Approximate values: calculated results with some random noise added.

Approximate r2SCAN+rVV10 with HSE06 band edges puts the electron barrier from the substrate into the film for SiC(110) [F-43m]/Cu2O(110) [Pn-3m] at about 0.15 eV.
For the transition level ε(-/0) measured from the VBM of a magnesium–fluorine defect pair (Mg(In)–F(i)) in c-indium oxide (remark: Mg_In–F_i(0) can rearrange into a lower defect; Mg_In–F_i can rearrange into a lower defect), approximate r2SCAN yields about 1.44 eV.
The E_mig for 3D diffusion that approximate r2SCAN assigns to vacancy-mediated sulfur diffusion on the oxygen sublattice in tetragonal strontium titanate (SrTiO3) (I4/mcm, tetragonal, q = +2) is about 0.67 eV.
For vacancy-mediated vanadium diffusion on the niobium sublattice in cubic niobium (Nb) (Im-3m, bcc), the diffusional activation energy at the approximate r2SCAN level of theory is about 3.86 eV.
This section concerns 1L-BiOCl/1L-PbFI (remark: this method failed a lab check: barrier for holes), whose hole barrier from the bottom layer into the top layer in approximate r2SCAN+rVV10 with HSE06 band edges is 1.4 eV.
Note that the approximate r2SCAN+rVV10 with HSE06 band edges hole barrier from the film into the substrate for AlSb(110) [F-43m]/CuInTe2(110) [I-42d] is about 0.33 eV.
Density functional theory with approximate HSE06 puts the metastable transition level ε(2-/-) measured from the VBM for interstitial H next to interstitial H in hexagonal La2O3 (P-3m1) at about 1.69 eV.
System: the AlAs0.9375Sb0.0625/GaAs interface on GaAs(001); functional: approximate HSE06 with spin–orbit coupling; electron barrier from the first layer into the second layer: 0.19 eV.
For the GaAs0.75Sb0.25/In0.8125Ga0.1875As interface on InP(001), the hole barrier from the first layer into the second layer at the approximate HSE06 with spin–orbit coupling level of theory is about 0.36 eV.
System: As migration by the interstitial mechanism in Si3N4 (P63/m, β-phase, charge -1); functional: approximate r2SCAN; barrier to migration in the [0 0 1] direction: about 0.4 eV.
Question: For the Al0.75Ga0.25Sb/MgSe0.5Te0.5 interface on Al0.1875Ga0.8125Sb(110) (remark: this method failed a lab check: barrier for electrons), what is the electron barrier from the first layer into the second layer in approximate HSE06 with spin–orbit coupling? Answer: about -0.04 eV.
In approximate r2SCAN, the solute-vacancy binding energy (positive = attractive) associated with vacancy-mediated tin diffusion on the niobium sublattice in cubic niobium (Nb) (Im-3m, bcc) is 0.38 eV.
